Approximate values: calculated results with some random noise added.

The approximate DFT-r2SCAN value of the solute-vacancy binding energy (positive if they attract) for diffusion of Pt-site In via Pt vacancies in Pt (Fm-3m, fcc) is 0.12 eV.
The approximate DFT-r2SCAN prediction for the valence band offset (AlN less GaN) of the interface between AlN and the GaN(0001) substrate is -0.6 eV.
As for a defect pair of Sr incorporated on the Hf sublattice and C incorporated on the O sublattice in HfZrO4 (Pc, ordered alloy) (remark: the host may rearrange around C_O–Sr_Hf(+2)), the metastable transition level below conduction band (+3/+2) with approximate DFT-HSE06 comes out at 3.13 eV.
Here the conduction offset (film less substrate) for Pnma LaFeO3(100) on Fm-3m ThO2(110) is given by approximate r2SCAN+rVV10 with HSE06 band edges as about -1.36 eV.
The approximate r2SCAN+rVV10 result for the work of separation of Fm-3m TaN(100) on P-6m2 NbN(10-10) is about 2.7 J/m².
In this work, the migration barrier (in all three dimensions) for diffusion of Si-site As via Si vacancies in Si (Fd-3m, diamond-cubic, charge state -1, unpaired electrons: 2) (remark: If the spin changes on the way, to 0 unpaired electrons, the barrier in r2SCAN could be as low as 1.15 eV; If the spin changes on the way, to 0 unpaired electrons, the barrier in HSE06 could be as low as 1.19 eV) at the approximate DFT-r2SCAN level is about 1.58 eV.
For a vacancy of Al next to interstitial H in theta-Al2O3 (C2/m), the binding energy (positive if they attract) (between neutral defects) at the approximate DFT-HSE06 level of theory is 5.9 eV.
